Estimates from a network trained on simulations (not first-principles results).

ML-r2SCAN+rVV10 gives Se30H30HgN4 (space group P-1) a hole effective mass of 6 m_e.
ML-r2SCAN+U+rVV10 gives LiFeBrCl3 (space group P1) a hole effective mass of 5 m_e.
ML-r2SCAN+U+rVV10 gives Sc(PO3)2·2H2O (space group P21/c) a hole effective mass of 10 m_e.
ML-HSE06 with spin-orbit coupling where it matters, averaged at 300 K, over all directions predicts that Mg2GaTaO6 (space group P21/m) has a ⟨m_h*⟩ (HSE06) of 2.3 m_e.